Estimated by a model fitted to DFT

1. hexagonal Hf₅Si₃(0001)/cubic YSe(100): surrogate r²SCAN+rVV10 work of separation 1.9 J/m²
2. hexagonal Zr₅Si₃(101̄0)/cubic GaP(100): surrogate r²SCAN+rVV10 (remark: this method failed a lab check: work of separation) work of separation 3.1 J/m²
3. tetragonal Hf₂Ge(112)/trigonal PtSe₂(0001): surrogate r²SCAN+rVV10 work of separation 2.1 J/m²
4. tetragonal BaTiO₃(110)/tetragonal Si₃Ge(110) [diamond structure (100)]: surrogate r²SCAN+rVV10 work of separation 1.5 J/m²